# Output of a DFT surrogate for materials that may not exist

formula & symmetry & system & functional & remark & result \\
\hline
Fm-3m K2SiF6(111) on Cmc21 Zn2PN3(100) & - & - & ML-r²SCAN+rVV10 & this method failed a lab check & separation work 0.4 J m⁻² \\
In$_{0.07}$Sb$_{0.25}$Te$_{0.68}$ glass & - & - & ML-r²SCAN+rVV10 & a learned potential made the glass & mass density ρ$_m$ 5.9 g cm⁻³ \\
monoclinic SrVP$_2$O$_8$ & C2/m & - & ML-r²SCAN+U & - & formation energy from the elements -2.8 eV atom⁻¹ \\
tetragonal ordered Ga$_{0.75}$Al$_{0.25}$Sb & I$\bar{4}$2m & single Al ↔ Ga site swap, charge: 0 & ML-r²SCAN+rVV10 & - & formation energy of a close antisite pair 0.0 eV \\
hexagonal Pd$_2$BaSb$_3$ & P6/mmm & (10$\bar{1}$0) face & an ML model of the study of adsorption in HSE06+D4 (starting from r²SCAN+rVV10's structures) & - & ΔE$_{ads}$ of H (HSE06-D4) 0.0 eV \\
tetragonal CuLaP$_2$ & P4/nmm & - & ML-r2SCAN meta-GGA & - & estimated band gap 0.0 eV \\
Zr2Si6Pd3Ru3 & P2/c & - & ML-r2SCAN meta-GGA & - & ω$_p$ 2.6 eV \\
monoclinic SbOI & P2$_1$/c & (010) face, from the bulk band edges & ML-r2SCAN meta-GGA & - & VBM depth below vacuum 6.0 eV \\
tetragonal Ga$_2$Nb$_3$ & P4/mbm & (201) face & ML-r2SCAN meta-GGA & - & E$_{vac}$ − E$_F$ 4.4 eV \\
tetragonal GaZnNi & P4$_2$/mmc & (001) face & ML-r²SCAN+rVV10 & - & surface formation energy 1.6 J m⁻² \\
orthorhombic Sc$_2$NiO$_4$ & Cmc2$_1$ & (023) face & ML-r2SCAN meta-GGA & - & VBM depth below vacuum 5.0 eV \\
orthorhombic InSr & Pmma & - & ML-r2SCAN meta-GGA & - & ω$_p$ 4.1 eV \\